Surrogate-model predictions

crystal	theory	remark	result
cubic LaNi<sub>2</sub>(111)/cubic YAg(111) junction	estimated r2SCAN+rVV10	-	ideal work of separation (W<sub>sep</sub>) 2.62 J/m²
hexagonal Re(10-10)/trigonal Ge<sub>2</sub>As<sub>2</sub>Te<sub>5</sub>(0001) junction	estimated r2SCAN+rVV10	this method failed a lab check: work of separation	ideal work of separation (W<sub>sep</sub>) 1.81 J/m²
cubic ScPtSb(110)/cubic RbI(110) junction	estimated r2SCAN+rVV10	-	ideal work of separation (W<sub>sep</sub>) 0.45 J/m²
trigonal Ta<sub>2</sub>N(0001)/trigonal CaMg<sub>2</sub>Sb<sub>2</sub>(0001) junction	estimated r2SCAN+rVV10	this method failed a lab check: work of separation	ideal work of separation (W<sub>sep</sub>) 1.99 J/m²
hexagonal NiAs(10-11)/orthorhombic FeP<sub>2</sub>(101) junction	estimated r2SCAN+rVV10	this method failed a lab check: work of separation	ideal work of separation (W<sub>sep</sub>) 2.57 J/m²
orthorhombic TiGe<sub>2</sub>(010)/cubic Cs<sub>2</sub>TeBr<sub>6</sub>(111) junction	estimated r2SCAN+rVV10	this method failed a lab check: work of separation	ideal work of separation (W<sub>sep</sub>) 0.45 J/m²
P63/mmc Co(0001) on Pm-3m BaSnO3(100)	estimated r2SCAN+rVV10	this method failed a lab check: work of separation	ideal work of separation (W<sub>sep</sub>) 1.77 J/m²
rhombohedral NaErS<sub>2</sub>(0001)/cubic SrCl<sub>2</sub>(110) junction	estimated r2SCAN+rVV10	-	ideal work of separation (W<sub>sep</sub>) 0.52 J/m²
orthorhombic WTe<sub>2</sub>(001)/orthorhombic V<sub>3</sub>B<sub>4</sub>(112) junction	estimated r2SCAN+rVV10	-	ideal work of separation (W<sub>sep</sub>) 0.85 J/m²
orthorhombic TlF(100)/cubic SiGe(110) junction	estimated r2SCAN+rVV10	-	ideal work of separation (W<sub>sep</sub>) 0.37 J/m²
cubic ScPtSb(100)/cubic SrTiO<sub>3</sub>(100) junction	estimated r2SCAN+rVV10	-	ideal work of separation (W<sub>sep</sub>) 1.13 J/m²
orthorhombic ScSi(010)/cubic MnSe(100) junction	estimated r2SCAN+rVV10	this method failed a lab check: work of separation	ideal work of separation (W<sub>sep</sub>) 1.87 J/m²
P4/mcc NbTe4(111) on Fm-3m VH2(110)	estimated r2SCAN+rVV10	-	ideal work of separation (W<sub>sep</sub>) 1.28 J/m²
hexagonal Zn(0001)/cubic PtSn<sub>2</sub>(111) junction	estimated r2SCAN+rVV10	-	ideal work of separation (W<sub>sep</sub>) 1.1 J/m²
hexagonal Ta<sub>2</sub>AlC(0001)/cubic NiAl(111) junction	estimated r2SCAN+rVV10	-	ideal work of separation (W<sub>sep</sub>) 4.73 J/m²
hexagonal Hf(10-11)/tetragonal W<sub>5</sub>Si<sub>3</sub>(100) junction	estimated r2SCAN+rVV10	-	ideal work of separation (W<sub>sep</sub>) 3.69 J/m²
R-3m Bi4Se3(0001) on Cmcm FeAl6(001)	estimated r2SCAN+rVV10	-	ideal work of separation (W<sub>sep</sub>) 1.08 J/m²
monoclinic TaAs<sub>2</sub>(10-1)/hexagonal Ti<sub>3</sub>Al(20-21) junction	estimated r2SCAN+rVV10	-	ideal work of separation (W<sub>sep</sub>) 3.36 J/m²
orthorhombic Ru<sub>2</sub>Si(001)/cubic SrN<sub>2</sub>O<sub>6</sub>(110) junction	estimated r2SCAN+rVV10	this method failed a lab check: work of separation	ideal work of separation (W<sub>sep</sub>) 1.19 J/m²
orthorhombic YGe(111)/cubic Pd(111) junction	estimated r2SCAN+rVV10	-	ideal work of separation (W<sub>sep</sub>) 3.51 J/m²
Pna21 MgGeN2(100) on P42/mnm GeO2(110)	estimated r2SCAN+rVV10	-	ideal work of separation (W<sub>sep</sub>) 1.29 J/m²
Pm-3n V3Si(100) on Fm-3m Au(110)	estimated r2SCAN+rVV10	-	ideal work of separation (W<sub>sep</sub>) 3.54 J/m²
cubic InAs(111)A/hexagonal CaAgAs(10-10) junction	estimated r2SCAN+rVV10	-	ideal work of separation (W<sub>sep</sub>) 1.26 J/m²
orthorhombic CuSe<sub>2</sub>(010)/orthorhombic Co<sub>2</sub>Si(001) junction	estimated r2SCAN+rVV10	-	ideal work of separation (W<sub>sep</sub>) 2.67 J/m²
Co(0001) on PbWO4(001) (scheelite structure)	estimated r2SCAN+rVV10	this method failed a lab check: a work of adhesion's change between two substrates	separation work 0.88 J/m²
P63/m Nb3S4(11-20) on Pm-3m LuPd(100)	estimated r2SCAN+rVV10	-	ideal work of separation (W<sub>sep</sub>) 2.48 J/m²
tetragonal NbRu(110)/cubic ScPd<sub>3</sub>(100) junction	estimated r2SCAN+rVV10	-	ideal work of separation (W<sub>sep</sub>) 4.1 J/m²
cubic IrP<sub>3</sub>(100)/cubic Cu<sub>3</sub>TaSe<sub>4</sub>(100) junction	estimated r2SCAN+rVV10	-	ideal work of separation (W<sub>sep</sub>) 0.72 J/m²
rhombohedral AgScO<sub>2</sub>(01-12)/cubic KBr(100) junction	estimated r2SCAN+rVV10	-	ideal work of separation (W<sub>sep</sub>) 0.41 J/m²
tetragonal Ca<sub>4</sub>P<sub>2</sub>O(110)/cubic KMgF<sub>3</sub>(100) junction	estimated r2SCAN+rVV10	-	ideal work of separation (W<sub>sep</sub>) 0.59 J/m²
hexagonal VB<sub>2</sub>(10-11)/cubic ScSe(100) junction	estimated r2SCAN+rVV10	-	ideal work of separation (W<sub>sep</sub>) 1.89 J/m²
hexagonal Ta<sub>2</sub>AlC(0001)/orthorhombic RuGa<sub>2</sub>(001) junction	estimated r2SCAN+rVV10	this method failed a lab check: work of separation	ideal work of separation (W<sub>sep</sub>) 4.72 J/m²